Output of a DFT surrogate for materials that may not exist.

ML-r2SCAN+rVV10 with HSE06 band edges run on rhombohedral Sb2Te2Se(0001) on a trigonal CaSb2O6(10-11) substrate finished: valence band step from CaSb2O6 to Sb2Te2Se = 3.55 eV
ML-r2SCAN+rVV10 with HSE06 band edges run on tetragonal CuAlSe2(101) on a hexagonal AcCl3(10-10) substrate finished: valence band step from AcCl3 to CuAlSe2 = 3.01 eV
ML-r2SCAN+rVV10 with HSE06 band edges run on B1 LiF(100) on a tetragonal Rb2HgO2(001) substrate finished: valence band step from Rb2HgO2 to LiF = -4.89 eV
ML-r2SCAN+rVV10 with HSE06 band edges run on R-3c InF3(11-20) on P-3m1 BaMg2Sb2(0001) finished: valence band step from BaMg2Sb2 to InF3 = -5.94 eV
ML-r2SCAN+rVV10 with HSE06 band edges run on Fm-3m K2O(110) on F-43m ZnSe(110) finished: valence band step from ZnSe to K2O = -0.09 eV
ML-r2SCAN+rVV10 with HSE06 band edges run on hexagonal InN(10-10) on a cubic CaTe(100) substrate finished: valence band step from CaTe to InN = -0.73 eV
ML-r2SCAN+rVV10 with HSE06 band edges run on cubic ZnS(110) on a rhombohedral Al2O3(0001) substrate finished: valence band step from Al2O3 to ZnS = 1.73 eV
ML-r2SCAN+rVV10 with HSE06 band edges run on rhombohedral BaSnF6(11-20) on a B1 MgO(100) substrate finished: valence band step from MgO to BaSnF6 = -4.54 eV
ML-r2SCAN+rVV10 with HSE06 band edges run on tetragonal SrHBr(001) on a cubic Cs2SnCl6(111) substrate finished: valence band step from Cs2SnCl6 to SrHBr = 1.29 eV
ML-r2SCAN+rVV10 with HSE06 band edges run on cubic SrSe(100) on a rhombohedral La2GeI2(0001) substrate finished: valence band step from La2GeI2 to SrSe = 0.14 eV
ML-r2SCAN+rVV10 with HSE06 band edges run on cubic ScN(100) on an orthorhombic CaZrO3(010) substrate finished: valence band step from CaZrO3 to ScN = 2.37 eV
ML-r2SCAN+rVV10 with HSE06 band edges run on Pnma MoO3(100) on Fd-3m Si(100), fit 4 finished: valence band step from Si to MoO3 = -2.39 eV
ML-r2SCAN+rVV10 with HSE06 band edges run on chalcopyrite CuAlTe2(110) on a cubic InSb(110) substrate finished: valence band step from InSb to CuAlTe2 = -0.45 eV
ML-r2SCAN+rVV10 with HSE06 band edges run on cubic BaF2(111) on a cubic Si(100) substrate, lattice match 4 finished: valence band step from Si to BaF2 = -5.65 eV
ML-r2SCAN+rVV10 with HSE06 band edges run on orthorhombic KCuO2(110) on a cubic RbF(100) substrate finished: valence band step from RbF to KCuO2 = 2.45 eV
ML-r2SCAN+rVV10 with HSE06 band edges run on cubic Ca3SnO(110) on an orthorhombic CrSBr(001) substrate, lattice match 2 finished: valence band step from CrSBr to Ca3SnO = 1.68 eV
ML-r2SCAN+rVV10 with HSE06 band edges run on cubic perovskite KTaO3(110) on a cubic RbBr(100) substrate finished: valence band step from RbBr to KTaO3 = -0.41 eV
ML-r2SCAN+rVV10 with HSE06 band edges run on orthorhombic AlGaN2(100) [wurtzite (11-20)] on an anticotunnite Cs2S(100) substrate finished: valence band step from Cs2S to AlGaN2 = -1.60 eV
ML-r2SCAN+rVV10 with HSE06 band edges run on Pnma YScO3(001) on P-3m1 BaMg2Bi2(0001), fit 2 finished: valence band step from BaMg2Bi2 to YScO3 = -3.59 eV
ML-r2SCAN+rVV10 with HSE06 band edges run on monoclinic AlNbO4(001) on an orthorhombic MgTe2O5(110) substrate, lattice match 2 finished: valence band step from MgTe2O5 to AlNbO4 = -2.02 eV
ML-r2SCAN+rVV10 with HSE06 band edges run on trigonal HfSe2(0001) on a cubic BaSnO3(110) substrate finished: valence band step from BaSnO3 to HfSe2 = 1.80 eV
ML-r2SCAN+rVV10 with HSE06 band edges run on P-3m1 CaCd2As2(10-11) on Pm-3m LaAlO3(110) finished: valence band step from LaAlO3 to CaCd2As2 = 3.61 eV
ML-r2SCAN+rVV10 with HSE06 band edges run on rhombohedral Bi2Te3(0001) on a tetragonal Si3Ge(210) [diamond structure (310)] substrate finished: valence band step from Si3Ge to Bi2Te3 = -0.38 eV
ML-r2SCAN+rVV10 with HSE06 band edges run on orthorhombic SrZrO3(001) on an orthorhombic LaYO3(001) substrate, lattice match 3 finished: valence band step from LaYO3 to SrZrO3 = -0.50 eV
ML-r2SCAN+rVV10 with HSE06 band edges run on cubic ZnTe(110) on a tetragonal BaTiO3(210) substrate finished: valence band step from BaTiO3 to ZnTe = 2.36 eV
ML-r2SCAN+rVV10 with HSE06 band edges run on R-3m KNdS2(10-14) on P63mc ZnS(10-10) [4H polytype] (remark: 4f levels left out) finished: valence band step from ZnS to KNdS2 = -0.12 eV
ML-r2SCAN+rVV10 with HSE06 band edges run on orthorhombic BaAu2P4(001) on an orthorhombic AlGaN2(100) [wurtzite (11-20)] substrate finished: valence band step from AlGaN2 to BaAu2P4 = 2.01 eV
ML-r2SCAN+rVV10 with HSE06 band edges run on cubic Mg2Si(110) on a hexagonal ZnO(10-10) substrate finished: valence band step from ZnO to Mg2Si = 2.64 eV
ML-r2SCAN+rVV10 with HSE06 band edges run on P-3m1 SrZn2As2(10-11) on Fd-3m Ge(100) finished: valence band step from Ge to SrZn2As2 = -0.25 eV
ML-r2SCAN+rVV10 with HSE06 band edges run on trigonal Mg3Nb6O11(11-20) on a β-TeO3(01-12) substrate finished: valence band step from TeO3 to Mg3Nb6O11 = 2.76 eV
ML-r2SCAN+rVV10 with HSE06 band edges run on cubic CuBr(100) on a rhombohedral Sr2NI(10-14) substrate finished: valence band step from Sr2NI to CuBr = -0.24 eV
ML-r2SCAN+rVV10 with HSE06 band edges run on P63mc CdBr2(0001) [4H polytype] on P63mc CdS(10-10) finished: valence band step from CdS to CdBr2 = -1.45 eV